Estimates for ideal, clean interfaces

1. Pm-3m ScPt(111) on Pbcm PbO(100): estimated r2SCAN+rVV10 (remark: this method failed a lab check: work of separation) work of separation 1.01 J/m²
2. Fm-3m SrF2(111) on R-3m NaYS2(0001): estimated r2SCAN+rVV10 work of separation 0.42 J/m²